Estimates, from a fitted model

ML-estimated formation enthalpy [eV atom⁻¹]
InCl$_3$ is -1.4
Zr$_3$Bi$_2$S$_2$ is -1.2
Fe$_{0.38}$In$_{1.62}$O$_3$ is -1.9
NiO$_3$Ge is -1.7
Fe$_2$Ge$_3$N$_6$ is -0.18
Mn5.4V0.6N5.4 is -0.52
LaBi$_2$ is -0.8
ZnPd$_2$O$_5$ is -0.78
CaGeN2 is -0.8
Zn3B2(SiO4)3 is -2.7
Sr2Se is -1.5
Y4SO7 is -3.4
FeSb$_4$S$_{11}$ is -0.27
Li$_{17}$P$_4$ is -0.61
Ca11In3H9F22 is -3.0
Ce$_3$O$_4$ is -3.7